Estimates for ideal, clean interfaces

Crystal & Functional & Remark & Result \\
\hline
Co$_2$MnSn(111) (Fm$\bar{3}$m)/TaON(100) (P2$_1$/c) interface & estimated r2SCAN+rVV10 & this method failed a lab check: work of separation & work of separation (WoS) 2.1 J m-2 \\
V(110) on LiCl(110) (rock salt structure) & estimated r2SCAN+rVV10 & this method failed a lab check: a work of adhesion's change between two substrates & interfacial cleavage energy 0.8 J m-2 \\
TaS2(0001) grown on K2PtCl6(100) & estimated r2SCAN+rVV10 & this method failed a lab check: work of separation & work of separation (WoS) 0.2 J m-2 \\
Pd$_2$B(110) (Pnnm)/CsAgO(110) (I4/m) interface & estimated r2SCAN+rVV10 & this method failed a lab check: work of separation & work of separation (WoS) 0.9 J m-2 \\
TaIr$_3$(110) (Pm$\bar{3}$m)/WC(10$\bar{1}$0) (P$\bar{6}$m2) interface & estimated r2SCAN+rVV10 & - & work of separation (WoS) 5.3 J m-2 \\
CuAl$_2$(101) (I4/mcm)/Co(110) (Fm$\bar{3}$m) interface & estimated r2SCAN+rVV10 & - & work of separation (WoS) 3.7 J m-2 \\
PdAs$_2$(100) (Pa$\bar{3}$)/LaRh(010) (Cmcm) interface & estimated r2SCAN+rVV10 & - & work of separation (WoS) 2.1 J m-2 \\
Pt$_5$Se$_4$(001) (P2$_1$/c)/OsSi(110) (P2$_1$3) interface & estimated r2SCAN+rVV10 & this method failed a lab check: work of separation & work of separation (WoS) 2.2 J m-2 \\
PdTe(10$\bar{1}$0) (P6$_3$/mmc)/ZnSnP$_2$(110) (I$\bar{4}$2d) interface & estimated r2SCAN+rVV10 & this method failed a lab check: work of separation & work of separation (WoS) 1.1 J m-2 \\
P-4m2 AlGaAs2(100) [zincblende (110)] on Pnma SrHfO3(010) & estimated r2SCAN+rVV10 & - & work of separation (WoS) 1.4 J m-2 \\
AgScO$_2$(01$\bar{1}$2) (R$\bar{3}$m)/SrSe(100) (Fm$\bar{3}$m) interface & estimated r2SCAN+rVV10 & - & work of separation (WoS) 0.7 J m-2 \\
SrRuO$_3$(010) (Pnma)/KMgF$_3$(100) (Pm$\bar{3}$m) interface & estimated r2SCAN+rVV10 & this method failed a lab check: work of separation & work of separation (WoS) 1.9 J m-2 \\
Cmcm ScSi(111) on Im-3m Ta(100) & estimated r2SCAN+rVV10 & - & work of separation (WoS) 3.3 J m-2 \\
Sn(100) (I4$_1$/amd)/Nd$_2$O$_3$(0001) (P$\bar{3}$m1) interface & estimated r2SCAN+rVV10 & this method failed a lab check: work of separation & work of separation (WoS) 0.6 J m-2 \\
Tb(10$\bar{1}$0) (P6$_3$/mmc)/IrGe(001) (Pnma) interface & estimated r2SCAN+rVV10 & - & work of separation (WoS) 4 J m-2 \\
DyH$_2$(110) (Fm$\bar{3}$m)/YRh$_2$(100) (Fd$\bar{3}$m) interface & estimated r2SCAN+rVV10 & - & work of separation (WoS) 2.6 J m-2 \\